## NaBr(100) [Fm-3m]/TiO2(101) [P42/mnm] interface
ML-r2SCAN+rVV10 with HSE06 band edges results
VBO (NaBr − TiO2): 0.10 eV

## RbNdO2(10-14) [R-3m]/CuScSe2(110) [I-42d] interface
ML-r2SCAN+rVV10 with HSE06 band edges results
remark: 4f levels left out
VBO (RbNdO2 − CuScSe2): -1.23 eV